PbBi2Ta2O9 (space group Cmc21) / ML-r2SCAN meta-GGA / m*_h,∥c 2.2 m_e
BiBaCa₂N (space group P4/mmm), temperature: 300 K / ML-r2SCAN meta-GGA / C_v-weighted anharmonic phonon linewidth as % of frequency 2.9
Ba₅Nb (space group C2/m) / ML-r2SCAN meta-GGA / C33 21 GPa
ScY₂As₂ (space group Pm) / ML-r2SCAN meta-GGA / C44 58 GPa
Ba2CoNpO6 (space group Fm-3m) / ML-r2SCAN+U / separation of the two highest valence bands in the VBM spin channel 0.08 eV
Ni2NbRe2SbO14 (space group P3) / ML-r2SCAN+U+rVV10 / saturation magnetization 0.01 T
UPt7Zn2 (space group C2/m) / ML-r2SCAN meta-GGA / spectral extent of optical hyperbolicity 0.00 eV
Si₅Se₆S₄ (space group I-4), N on the Se site, at the allowed chemical potentials that minimize its formation energy / ML-r2SCAN+rVV10 with HSE06 band edges (remark: further charges may be stable) / defect formation energy of the -1 charge state for E_F at the valence band edge 3.7 eV
SnNi₃Hf₂Rb₆O₁₃ (space group Ima2) / ML-r2SCAN+U shifted to the HSE06 gap / Δn(589 nm) 0.4
In₄Sc₃Ba₂Ge (space group P-4m2) / ML-r2SCAN meta-GGA / ε″ (interband, 0.75 eV) 35
GaAs3Te4 (space group I4/mmm) / ML-r2SCAN+rVV10 / colour parameter L* 94
Sn₄Ni₄Ti₄Te₉ (space group P-1) / ML-r2SCAN meta-GGA (remark: probably metallic, and in good metals electrons carry most of the heat) / minimal lattice thermal conductivity (k_min) 0.55 W/mK